Machine-learning estimates, not calculations

## Im-3m Ta(100) on Fm-3m Al(110)
ML-estimated r2SCAN+rVV10 results
work per unit area to separate the interface into two free surfaces: 3.87 J/m²